Crystal & Space group & Method & Result \\
\hline
SrY16Se23 & P-1 & ML-r2SCAN+rVV10, quasi-harmonic to first order & mean linear thermal expansion coefficient at room temperature from r2SCAN 11.0 ×10⁻⁶ K⁻¹ \\
Hf8SnSi7 & P-1 & ML-r2SCAN, quasi-harmonic to first order & mean linear thermal expansion coefficient at room temperature from r2SCAN 7.9 ×10⁻⁶ K⁻¹ \\
UTiC2 & R-3m & ML-r2SCAN, quasi-harmonic to first order & mean linear thermal expansion coefficient at room temperature from r2SCAN 6.4 ×10⁻⁶ K⁻¹ \\
LaYMg3 & Imma & ML-r2SCAN, quasi-harmonic to first order & mean linear thermal expansion coefficient at room temperature from r2SCAN 14.5 ×10⁻⁶ K⁻¹ \\
TiV2Sb & P4/mmm & ML-r2SCAN, quasi-harmonic to first order & mean linear thermal expansion coefficient at room temperature from r2SCAN 10.2 ×10⁻⁶ K⁻¹ \\
boron subarsenide (B6As) & - & ML-r2SCAN, quasi-harmonic to first order & mean linear thermal expansion coefficient at room temperature from r2SCAN 3.1 ×10⁻⁶ K⁻¹ \\
AuAl3Te2Se2 & P-4m2 & ML-DFT-r2SCAN & orientation-averaged linear expansion coefficient α(300 K) 6.9 ×10⁻⁶ K⁻¹ \\
Sc4AuGaO & Cmcm & ML-DFT-r2SCAN & orientation-averaged linear expansion coefficient α(300 K) 11.1 ×10⁻⁶ K⁻¹ \\
BaTi6O13 & P-1 & ML-DFT-r2SCAN & orientation-averaged linear expansion coefficient α(300 K) 8.8 ×10⁻⁶ K⁻¹ \\
Sc3Cu7AgO8 & P1 & ML-DFT-r2SCAN & orientation-averaged linear expansion coefficient α(300 K) 7.7 ×10⁻⁶ K⁻¹ \\
Zr3Si & Imma & ML-r2SCAN+rVV10, quasi-harmonic to first order & mean linear thermal expansion coefficient at room temperature from r2SCAN 7.3 ×10⁻⁶ K⁻¹ \\
Ta4Mo3 & I4/mmm & ML-r2SCAN+rVV10, quasi-harmonic to first order & mean linear thermal expansion coefficient at room temperature from r2SCAN 5.6 ×10⁻⁶ K⁻¹ \\